At the ML-r2SCAN level, ordered Al₀.₅In₁.₅ZnS₄ (I4mm, no. 107) shows a compression modulus of 67 GPa.